Surrogate-model predictions

We ran ML-predicted HSE06 on a Sc atom occupying a Si site beside Be in place of one Si atom in β-SiC and found that its binding energy (positive if they attract) (between neutral defects) is 0.89 eV. When interstitial Fe next to interstitial vanadium (V, which isn't a vacancy) in diamond cubic Si (space group Fd-3m) is calculated with ML-HSE06, the complex binding energy (isolated defects minus complex) for Fe_i (q = 0) + vanadium_i (q = +1) ⇌ (Fe_i–vanadium_i) (q = +1) is 0.66 eV. When S at a site normally held by O with the Li-on-Si substitution as its nearest neighbour in alpha-quartz SiO2 (space group P3221) is calculated with ML-predicted HSE06, the pair binding energy (Li_Si(+1) + S_O(0) → Li_Si–S_O(+1)) is 6.05 eV. We ran surrogate HSE06 on Y on Hf's site next to interstitial N in monoclinic HfO2 and found that its binding energy in the neutral charge state is 2.6 eV. When the oxygen vacancy next to an extra, interstitial fluorine atom in m-ZrO2 is calculated with estimated HSE06, the binding energy of the neutral pair is 3.83 eV. We ran ML-estimated HSE06 on substitutional Zn on the Al site as a nearest neighbour of a single C interstitial in α-Al2O3 and found that its stabilization energy of the pair in Zn_Al(-1) + C_i(+2) → Zn_Al–C_i(+1) is 1.46 eV. We ran ML-HSE06 on a nearest-neighbor pair of substitutional Mo on the In sublattice and Be in place of one In atom in zinc-blende InP and found that its binding energy for all-neutral constituents is 1.4 eV. When Mg on Ga's site next to Mn on Ga's site in beta-Ga2O3 (space group C2/m) is calculated with ML-estimated HSE06, the energy released by the reaction Mg_Ga(-1) + Mn_Ga(0) → Mg_Ga–Mn_Ga(-1) is 0.09 eV. We ran surrogate HSE06 on the nearest-neighbour configuration of substitutional C on the N site and one C atom in place of a host N atom in β-Si3N4 and found that its fixed-charge binding energy (q = -2) is -0.66 eV. We ran ML-predicted HSE06 on Ca in place of one Ga atom paired with Cu substituting for Ga in wurtzite GaN and found that its binding energy of the -1 complex is 0.37 eV. When Ga on As's site next to interstitial Ni in zinc-blende GaAs is calculated with estimated HSE06, the stabilization energy of the pair in Ga_As(-2) + Ni_i(0) → Ga_As–Ni_i(-2) is 0.47 eV. We ran ML-estimated HSE06 on P on the C site next to a Fe atom at an interstitial site in diamond (C) and found that its binding energy associated with P_C(+1) + Fe_i(+1) → P_C–Fe_i(+2) is -1.23 eV. When one Ga atom in an interstitial position next to one O atom in an interstitial position in InGaZnO4 (space group P2/m) (an ordered alloy) is calculated with ML-predicted HSE06, the complex binding energy for total charge +1 is 2.75 eV. We ran ML-HSE06 on a complex of Nb in place of one Zr atom and an O vacancy in zircon (ZrSiO4) and found that its defect-pair binding energy for Nb_Zr(0) + v_O(0) → Nb_Zr–v_O(0) is 0.5 eV. When one Ca atom in place of a host In atom and substitutional Sc on the In site on neighbouring sites in bixbyite In2O3 is calculated with surrogate HSE06, the binding energy (positive if they attract) (Ca_In(+1) + Sc_In(0) → Ca_In–Sc_In(+1)) is 0.47 eV.